Estimates, from a fitted model

Columns: ML-estimated bandgap [electron-volts]; ML-estimated Debye temperature θ_D [K]; ML-estimated bulk modulus K [GPa]; ML-estimated coefficient of thermal conductivity [W/m·K]
Ba₂ZnO₂Cu₂Se₂, 2.17, 250, 67, 1.51
Ga₀.₇₉₆In₀.₂₀₄Sb₀.₉₃As₀.₀₇ (F4̄3m, cubic), 0.52, 250, 55, 6.2
SiTeOs, 0.97, 340, 140, 10.3
CeN₆₆, 5.81, 120, 4.0, 1.63
Cu₄Mg(SiSe₃)₂, 2.06, 260, 72, 0.99
Ge₀.₃Si₀.₇PHO₄, 6.61, 460, 38, 3.28
GeSSe, 2.55, 190, 18, 3.22
Tl2AgSiSe4, 1.49, 140, 27, 0.306
TiAg₃NiS₄, 1.18, 210, 56, 0.61
BaTa₂P₂O₁₁, 4.03, 400, 64, 2.75
Eu2Zn0.01Cd0.99P2, 0.89, 250, 55, 1.63
Co(NaO)₂ (P3̄m1, trigonal), 2.07, 390, 58, 4.23
CoSc2S4, 1.59, 370, 80, 3.16
Sm2Ca(SO4)2(MnO3)2, 2.38, 430, 90, 2.10
Ca₆SeTe₄S, 3.33, 270, 46, 2.83
CaN₂Y₀.₀₂Zn₁.₉₈, 1.91, 530, 130, 7.4
RbFe0.1Sc0.9O2, 3.47, 390, 90, 2.64
Sn₀.₃₃TePb₀.₆₇, 0.12, 180, 41, 1.80
K9MnIn9Se19, 2.31, 170, 24, 1.05
CeClS, 2.29, 280, 65, 1.44
Ca₃MgS₄ (Fm3̄m, cubic), 4.36, 440, 64, 7.1
GaNiVO₅, 2.28, 510, 130, 3.62
Ba₃La₃(Co₃O₇)₂, 1.72, 360, 110, 3.04
HgSeF, 2.03, 160, 37, 0.75
MgS₀.₉₆O₀.₀₄, 5.31, 540, 77, 7.3
K₂TeWO₆, 3.78, 260, 38, 1.19
LiZnFeO3, 2.17, 540, 150, 4.40
BaCaNdVSe6, 0.91, 210, 46, 0.53
Cd0.5S0.2Se0.8Zn0.5, 2.22, 230, 60, 2.85
K2Mo3WSO14, 2.79, 280, 39, 1.37
VFe₀.₉Ni₀.₁O₃, 0.75, 510, 170, 3.32
Sr₂Cd₀.₉₅Cu₀.₀₅O₃, 2.94, 390, 100, 2.39